Properties predicted by machine learning (not calculations):

ML-r2SCAN with hybrid band edges run on amorphous Sn0.1Ti0.9O2/4H-SiC (remark: a learned potential made the glass; this method failed a lab check) finished: electron barrier height = -0.37 eV
ML-r2SCAN with hybrid band edges run on amorphous La0.8Hf0.2O1.6/Ga2AsSb (remark: a learned potential made the glass; this method failed a lab check) finished: electron barrier height = 2.56 eV
ML-r2SCAN with hybrid band edges run on amorphous In0.5Sr0.5O1.71N0.19/4H-SiC (remark: a learned potential made the glass; this method failed a lab check) finished: electron barrier height = -1.45 eV
ML-r2SCAN with hybrid band edges run on amorphous Al0.9Mg0.1O1.45/GaN (remark: a learned potential made the glass; this method failed a lab check) finished: electron barrier height = 2.46 eV
ML-r2SCAN with hybrid band edges run on amorphous Y0.6Er0.4O1.5/SiGe3 (remark: a learned potential made the glass; this method failed a lab check; 4f levels left out) finished: electron barrier height = 2.23 eV
ML-r2SCAN with hybrid band edges run on amorphous Mg0.8Si0.2O0.87N0.22/GaN (remark: a learned potential made the glass; this method failed a lab check) finished: electron barrier height = 1.28 eV
ML-r2SCAN with hybrid band edges run on amorphous Hf0.9Sc0.1O1.95/In2AsP (remark: a learned potential made the glass; this method failed a lab check) finished: electron barrier height = 3.02 eV
ML-r2SCAN with hybrid band edges run on amorphous Al0.8Si0.2O1.6 on Si (remark: a learned potential made the glass; this method failed a lab check) finished: electron barrier height = 1.73 eV
ML-r2SCAN with hybrid band edges run on amorphous Be0.5Ta0.5O1.5N0.17/GaN (remark: a learned potential made the glass; this method failed a lab check) finished: electron barrier height = 1.34 eV
ML-r2SCAN with hybrid band edges run on amorphous Ca0.6Al0.4O1.2/GaSb (remark: a learned potential made the glass; this method failed a lab check) finished: electron barrier height = 2.18 eV
ML-r2SCAN with hybrid band edges run on amorphous Hf0.8Lu0.2O1.9/1L-MoS2 (remark: a learned potential made the glass; this method failed a lab check) finished: electron barrier height = 2.59 eV
ML-r2SCAN with hybrid band edges run on amorphous Al0.9Hf0.1O1.55/1L-MoTe2 (remark: a learned potential made the glass; this method failed a lab check) finished: electron barrier height = 1.61 eV
ML-r2SCAN with hybrid band edges run on amorphous Ho2Si2O7/SiGe (remark: a learned potential made the glass; this method failed a lab check; 4f levels left out) finished: electron barrier height = 2.70 eV
ML-r2SCAN with hybrid band edges run on amorphous Pr0.9Si0.1N1.03 on 4H-SiC (remark: a learned potential made the glass; this method failed a lab check; 4f levels left out) finished: electron barrier height = -0.61 eV
ML-r2SCAN with hybrid band edges run on amorphous Sr2Ta2O7/1L-WSe2 (remark: a learned potential made the glass; this method failed a lab check) finished: electron barrier height = 2.33 eV
ML-r2SCAN with hybrid band edges run on amorphous Ga0.6Ge0.4O1.7/GaN (remark: a learned potential made the glass; this method failed a lab check) finished: electron barrier height = 0.67 eV